ML-r²SCAN+rVV10 gives amorphous Al38Ti37Si25 oxynitride with 12% N (remark: a learned potential made the glass) a Young's modulus E of 126 GPa.